Learned estimates of DFT results.

| Crystal | Symmetry | Functional | Plasma energy [eV] |
|---|---|---|---|
| CoCr2O6 | Cmmm, orthorhombic | ML-r2SCAN+U | 1.7 |
| Ba3Cd6Si3Ag2As3Rh6 | P3m1 | ML-DFT (r2SCAN) | 3.5 |